rhombohedral Ba<sub>2</sub>O<sub>16</sub>Ti<sub>7</sub> (0001) surface (R-3), from the bulk band edges; ML-DFT (r2SCAN); ionization energy: 6.41 eV
CaYBS4 (P21/m), (010) surface, from the bulk band edges; ML-hybrid DFT (HSE06); ionization energy: 6.38 eV
CaZn2As2 (P-3m1), (10-11) surface, from the bulk band edges; ML-hybrid DFT (HSE06); ionization energy: 4.01 eV
RuAs3 (P-1), (1-21) surface, from the bulk band edges; ML-hybrid DFT (HSE06); ionization energy: 5.40 eV